Surrogate-model predictions

P42/mnm CoF2(100) on P212121 BeO2H2(001)
functional: estimated r2SCAN+rVV10
work of separation: 1.1 J/m²

tetragonal Ti3Ge(101)/tetragonal TiAl(101) stack
functional: estimated r2SCAN+rVV10
work of separation: 3.4 J/m²

hexagonal TaSi2(10-10)/orthorhombic Pd3Te2(010) stack
functional: estimated r2SCAN+rVV10
work of separation: 3 J/m²

P63/mmc Mg(10-11) on Fd-3m ZnGa2O4(111)
functional: estimated r2SCAN+rVV10
remark: this method failed a lab check: work of separation
work of separation: 2.7 J/m²